Estimates, from a fitted model

# ML-estimated thermal conductivity [W/(cm K)]; ML-estimated point of fusion [K]; ML-estimated Debye temperature [kelvin]; ML-estimated highest phonon frequency [cm⁻¹]
Si2Yb1.8Sc0.2O7: 0.0419, 2162, 500, 1038
TiAg₂S₃: 0.00377, 1057, 202, 401
Si2.95Ge0.05N3.71O0.22: 0.295, 2198, 922, 1084
MnP₀.₉₈Sb₀.₀₂S₃: 0.052, 1107, 251, 587
Cr0.904Sn0.24Ta3.76S8: 0.0215, 1680, 307, 444
CsAlSe₂: 0.0104, 1139, 137, 411
LiYCl₄: 0.0143, 843, 242, 304
ScBr₃: 0.0170, 1009, 165, 283
Cr₅Pd₂As: 0.0378, 1483, 328, 298
Si₀.₉₈₈As₀.₀₁₂: 0.58, 1534, 607, 514
Sr2CrNi3O8: 0.0277, 1629, 415, 800
Ti2ZrS6: 0.0432, 1408, 306, 366
Sm₃Fe₅O₁₂: 0.0481, 1825, 500, 718
cubic InN₀.₉₈₃Sb₀.₀₁₇ (F4̄3m, cubic): 0.53, 1590, 377, 551
InGeTl₃: 0.171, 460, 94.2, 129
triclinic Sr₂MgF₆ (P1̄, triclinic): 0.0270, 1426, 400, 497